Wherever a method is named below, the value is a machine-learned estimate of what it would give, not a calculation or measurement. Some random noise has been added.

For the 1NN complex of Cr at a site normally held by Si with a single Na interstitial in Si (Fd-3m), the pair binding energy (neutral charge states, negative if unbound) at the estimated HSE06 level of theory is about 1.7 eV.
This section concerns the C-on-Si substitution at the junction of Pt2Si and SiGe(001) (remark: an idealized interface), whose interface segregation energy in estimated r2SCAN is 1.2 eV.
This section concerns an extra Ru atom between lattice sites as a nearest neighbour of the V_O defect in monoclinic ZrO2, whose association energy (energy released on pairing, with all species neutral) in estimated HSE06 is 2.7 eV.
In the estimated r2SCAN description of Co(0001) on monoclinic tungsten trioxide-type WO3(001) with O at a coverage of 0.14 ML between them (remark: not checked against measurements), the work of separation is 1.0 J/m2.
